1. glassy Zr16.4Hf14.6Al6.3O45.1N17.6: ML-r2SCAN+rVV10 (remark: a learned potential made the glass) energy of formation ΔE_f -3.02 eV per atom
2. AgCd4Li3Fr4S8 [P-1, triclinic]: ML-DFT-HSE06 estimated band gap 2.81 eV
3. CdCu2GeSe3S [Cm, monoclinic], samarium substituting for cadmium: ML-DD-RSH-CAM (remark: further charges may be stable; 4f levels left out) (0/+) defect level above the top of the valence band 1.39 eV
4. AgInTe2 [I-42d], Fe on In's site: ML-r2SCAN+rVV10 with HSE06 band edges (remark: further charges may be stable) (0/+) defect level above the top of the valence band 0.01 eV
5. single-layer α-In2Se3 (tetrahedral In down) supported on Ca2N: ML-r2SCAN+rVV10 unrelaxed work of separation W_sep 3.06 J m-2
6. glassy Te34.5O58.3N7.2: ML-r2SCAN+rVV10 (remark: a learned potential made the glass) E-modulus 43.3 GPa
7. hexagonal perovskite NiRbCl3: ML-r2SCAN+U+rVV10 (remark: without LO-TO splitting) maximum zone-center phonon frequency (no LO-TO splitting) 294 cm^-1
8. MgCaBa3 [P21, monoclinic]: ML-DFT-r2SCAN modulus of rigidity 5.9 GPa
9. La2Si2O7(001) [P21/c] covered by ThIr5(0001) [P6/mmm]: ML-r2SCAN+rVV10 with HSE06 band edges (remark: this method failed a lab check) Schottky barrier height for electrons 3.25 eV
10. SnCs [P-43n, cubic], neutral tin vacancy, under tin-rich conditions: ML-DFT-r2SCAN formation energy E_f 1.49 eV
11. Sn4SrGe12 [Im-3, cubic]: ML-DFT-r2SCAN ħω_p 1.89 eV
12. BaHg3Ti4O12 [Cmc21]: ML-DFT-r2SCAN electronic part of the relative permittivity at the r²SCAN level 6.50
13. Al16NiHg7O32 [P-43m, cubic]: ML-DFT-HSE06 estimated band gap 2.57 eV
14. Ta2ZnO6 [Pmn21, orthorhombic]: ML-r2SCANh ε(0) 76
15. MoSe2 [R3m, rhombohedral], fluorine substituting for selenium: ML-r2SCAN+rVV10 with HSE06 band edges (remark: further charges may be stable) (0/+) defect level above the top of the valence band 0.67 eV
16. MnGeF8 [C2/m, monoclinic]: ML-r2SCAN+rVV10 hole mass 14.0 m_0
17. Bi3HfNaTl [Cmcm, orthorhombic]: ML-DFT-HSE06 estimated band gap 0.00 eV
18. Mg2Cu/InGaAs2(001) interface: ML-r2SCAN with HSE06 band edges (remark: this method failed a lab check) Schottky barrier height for electrons -0.27 eV
19. β-Al1.25In0.25Ga0.5O3/β-Ga0.5Al1.5O3 interface, (010) orientation, at the in-plane lattice constant of β-Al0.25Ga1.75O3: an ML model of a dielectric-dependent hybrid+SOC (remark: this method failed a lab check) conduction-band edge of the second layer above that of the first layer 0.76 eV
20. Au2SiO3 [C2]: ML-DFT-HSE06 estimated band gap 1.81 eV
21. Rh4Ni2Ag2B [I4/mmm, tetragonal], (110)-oriented surface: ML-DFT-r2SCAN surface energy σ 1.74 J m-2
22. BaTe3(001) [P-421m] covered by TaB2(10-12) [P6/mmm]: ML-r2SCAN+rVV10 with HSE06 band edges (remark: this method failed a lab check) Schottky barrier height for electrons 0.44 eV
23. Ge11H12S4O [C2/c, monoclinic]: ML-r2SCAN+rVV10 m_e* 0.95 m_0
24. ZnAg2GeS4 [I-4, tetragonal], iron substituting for germanium, in the growth environment that most promotes this defect: ML-r2SCAN with HSE06 band edges (remark: further charges may be stable) formation energy (E_F = E_g/2) 0.60 eV
25. BaScCuTe3 [Cmcm], Cu migration by the vacancy mechanism, charge: 1, path: the easiest: ML-HSE06 on a learned potential's paths E_m 1.35 eV
26. LiLaS2 [P21/c], neutral S vacancy, S-rich: ML-r2SCAN+rVV10 formation energy E_f 4.72 eV
27. Au3Cu/InAs(001) interface: ML-r2SCAN with HSE06 band edges (remark: this method failed a lab check) Schottky barrier height for electrons -0.30 eV
28. amorphous Al44Ta26Hf19Si11 oxide: ML-r2SCAN with HSE06's shift (remark: a learned potential made the glass; this method failed a lab check) estimated Tauc gap 5.06 eV
29. SrAlGeO6B [R-3, rhombohedral], (11-20)-oriented surface: ML-DFT-r2SCAN surface energy σ 1.15 J m-2
30. glassy Si18.4Sc16.2Ba2.2O63.2: ML-r2SCAN+rVV10 (remark: a learned potential made the glass) E-modulus 85 GPa
31. Sc2SnSe4 [Cmcm]: ML-r2SCAN+rVV10 m_e* 0.68 m_0
32. GaNb2Ca2 [Immm, orthorhombic]: ML-DFT-r2SCAN ħω_p 3.80 eV